Output of a DFT surrogate for possibly hypothetical materials (not simulated directly)

We ran ML-r2SCAN+rVV10 on the (110) surface of In2Ge2S3 [I213] and found that its ionisation energy is 5.05 eV.